Surrogate-model predictions

Within ML-estimated HSE, Ag on Hf's site next to Zr on Hf's site in monoclinic HfO2 (P21/c) is found to have a binding energy E_b (Ag_Hf[0] + Zr_Hf[0] -> (Ag_Hf–Zr_Hf)[0], positive = bound) of 0.04 eV.
Ag on C's site next to interstitial O in 4H-SiC (P63mc) was studied in ML-predicted HSE, where its binding energy E_b (Ag_C[+2] + O_i[0] -> (Ag_C–O_i)[+2], positive = bound) equals 1.39 eV.